Machine-learning estimates, not calculations

Q: What does estimated r²SCAN+rVV10 give for CaCrO4(101) [I41/amd] covered by RuAl(111) [Pm-3m] (remark: this method failed a lab check: work of separation)?
A: The work of separation per unit area is 1.9 J/m2.

Task: estimate the estimated r²SCAN+rVV10 result for Mo(110) on SiO2(001) (α-cristobalite structure) (remark: this method failed a lab check: a work of adhesion's change between two substrates).
Answer: interface separation energy 2.4 J/m2

Q: What does estimated r²SCAN+rVV10 give for WSi2(001) [I4/mmm] covered by YRh2(100) [Fd-3m]?
A: The work of separation per unit area is 4.1 J/m2.

Q: What does estimated r²SCAN+rVV10 give for P6/mmm BaAg5(10-10) on Fd-3m LaMg2(100)?
A: The work of separation per unit area is 1.9 J/m2.